Estimates, from a fitted model

Columns: ML-estimated C_44 [GPa]; ML-estimated T_m [K]; ML-estimated formation enthalpy [eV/atom]; ML-estimated thermal conductivity k [W m⁻¹ K⁻¹]; ML-estimated tensile modulus [gigapascals]
C$_3$Ni: 69 1438 0.36 36.5 240
potassium yttrium erbium chloride K$_4$Y$_3$ErCl$_{16}$: 8.7 939 -2.52 1.15 22.4
Yb$_3$Rh$_4$ intermetallic: 38.8 1598 -0.68 17.7 110
ordered Na$_{0.5}$Cs$_{0.5}$Cl: 7.1 857 -2.21 0.91 24.7
potassium palladium platinum bromide K$_2$Pd$_{0.75}$Pt$_{0.25}$Br$_6$: 8.8 702 -1.12 0.67 17.7
La$_3$Li$_{22}$ intermetallic [I4$_1$/amd]: 9.7 516 0.01 22.8 14.1
Ni$_{54}$Mn$_{23}$Sn$_{23}$ intermetallic: 87 1401 -0.30 24.9 117
europium cadmium telluride Eu$_{0.92}$Cd$_{0.08}$Te: 16.4 1758 -1.84 1.46 55
TbErTl: 38.5 1593 -0.47 8.1 73
Nb$_{0.8}$Mo$_{0.2}$ intermetallic: 30.0 2424 -0.06 50 120
TbIO: 14.1 1738 -3.00 2.86 58
hafnium aluminum fluoride Hf$_{0.4}$Al$_{0.3}$F$_{3.7}$: 15.7 561 -3.11 2.15 52
iron copper oxide Fe$_{1.98}$Cu$_{0.02}$O$_3$: 79 1748 -1.70 10.6 216
Cu$_{0.99}$Au$_{0.01}$ intermetallic: 76 1327 -0.01 370 128
Ca3Si2As6O22: 46.9 1301 -2.20 3.30 116
CeCd$_2$ intermetallic: 29.0 1211 -0.35 12.9 60
lead hafnium fluoride PbHfF$_6$: 26.8 1008 -3.37 1.10 68
HoAl2Rh2C: 63 1817 -0.82 16.7 175
Zr0.64Cd0.36Br2.87: 6.4 738 -1.52 0.66 18.9
Pb0.76In0.24: 16.2 525 -0.07 20.7 26.8
Cr$_{2.99}$Zn$_{0.01}$Fe$_{1.92}$Al$_{0.08}$Si$_3$I$_{12}$: 8.6 689 -0.43 0.76 25.3
InAsS$_4$ [I-4]: 19.3 893 -0.34 2.08 28.5
neodymium titanium niobium oxide Nd$_2$Ti$_2$Nb$_4$O$_{17}$: 50 1803 -3.22 1.62 160
Al2NiSe4: 13.0 1395 -0.88 3.99 55
LuCr$_2$ intermetallic: 38.8 1650 0.02 6.2 106
Br$_3$HgTl: 8.1 511 -0.74 0.271 19.5
MoTiV intermetallic: 51 1959 -0.11 23.8 152
ordered Cs$_{0.5}$Rb$_{0.5}$Cl: 5.6 895 -2.27 0.92 21.6
ordered Na$_{0.5}$Cs$_{1.5}$CrO$_4$: 12.3 1105 -2.10 1.28 35.3
YPd intermetallic: 33.5 1695 -0.86 47.6 85
Mo$_{0.77}$V$_{0.23}$ intermetallic: 90 2476 -0.10 121 294
ErSc$_2$Zn$_2$ intermetallic: 49.2 1330 -0.39 17.8 96